Machine-learning estimates for known or invented materials.

Q: What does ML-r²SCAN+U give for triclinic Cu₃AlSc₂Te₂O₁₀ (P1̄) (remark: without LO-TO splitting)?
A: The highest-frequency Γ mode without LO–TO splitting is 770 cm^-1.

Task: estimate the ML-r²SCAN+rVV10 result for P41212 TeO2(110) on P42/mnm MgH2(110) (remark: this method failed a lab check).
Answer: work of separation (WoS) 1.0 J m-2